Neural-network predictions for known or invented materials.

1. Ca<sub>6</sub>Zn<sub>6</sub>Cu<sub>10</sub>Ir<sub>6</sub>Ru<sub>3</sub> [Cmmm, orthorhombic]: ML-r2SCAN meta-GGA plasma frequency 2.8 eV
2. Y<sub>25</sub>Mg<sub>8</sub>Sc<sub>12</sub>Pt<sub>20</sub> [Imm2, orthorhombic]: ML-r2SCAN meta-GGA plasma frequency 1.7 eV
3. LaPd<sub>9</sub>Bi<sub>2</sub> [P4/mmm, tetragonal]: ML-r2SCAN meta-GGA plasma frequency 2.9 eV
4. Ni<sub>4</sub>PtIn [F-43m, cubic]: ML-r2SCAN meta-GGA plasma frequency 4.6 eV